Machine-learning estimates for possibly hypothetical materials (not simulated directly).

Within ML-r2SCAN+U shifted to the HSE06 gap, Ba4CoHfO8 [Cmmm] is found to have a birefringence at long wavelengths of 0.048. Within ML-r2SCAN+rVV10 shifted to the HSE06 gap, Eu$_{3}$Pb$_{9}$I$_{8}$F$_{16}$ [Cc, No. 9] is found to have a birefringence at long wavelengths of 0.081. Ge$_{8}$H$_{15}$C$_{6}$N$_{2}$O$_{5}$ [P-1, No. 2] was studied in ML-r2SCAN+rVV10 shifted to the HSE06 gap, where its birefringence at long wavelengths equals 0.066. Within ML-r2SCAN shifted to the HSE06 gap, Ba$_{3}$Ge$_{2}$TiO$_{9}$ [P-3m1, No. 164] is found to have a birefringence at long wavelengths of 0.0056. double perovskite CaMnTi$_{2}$O$_{6}$ [P4$_{2}$mc, No. 105] was studied in ML-r2SCAN+U shifted to the HSE06 gap, where its birefringence at long wavelengths equals 0.0215. calcium tantalum chromium oxide (Ca$_{2}$TaCrO$_{6}$) [P-1, No. 2] was studied in ML-r2SCAN+U shifted to the HSE06 gap, where its birefringence at long wavelengths equals 0.0142. CaSb2(O2)(PO4)2 [Fdd2] was studied in ML-r2SCAN shifted to the HSE06 gap with spin–orbit coupling, where its birefringence at long wavelengths equals 0.075. Within ML-r2SCAN shifted to the HSE06 gap with spin–orbit coupling, Cs2CaI2Cl2 [I4/mmm] is found to have a birefringence at long wavelengths of 0.0250.